ML estimates for materials that may not exist.

* monoclinic CuGeO9SnTh3 [C2/m, monoclinic]: ML-r2SCAN+U magnetic moment 0.000 μ_B/atom
* orthorhombic O8S2Si [Pnnm, orthorhombic]: ML-HSE06 magnetic moment 0.000 μ_B/atom
* triclinic CIrLa2O8 [P-1, triclinic]: ML-r2SCAN+U magnetic moment 0.000 μ_B/atom
* tetragonal ReSn3 [P4_2/mnm, tetragonal]: ML-r2SCAN+rVV10 magnetic moment 0.000 μ_B/atom
* monoclinic Cu2HgSSe3Si [P2, monoclinic]: ML-HSE06 magnetic moment 0.000 μ_B/atom
* K2LiFe3F9 [C2/m]: ML-r2SCAN+U magnetic moment 0.000 μ_B/atom
* orthorhombic Cu2O4Ta [Pnma, orthorhombic]: ML-r2SCAN+rVV10 magnetic moment 0.047 μ_B/atom
* Y6Si2N [I4/mmm]: ML-r2SCAN+D4 magnetic moment 0.140 μ_B/atom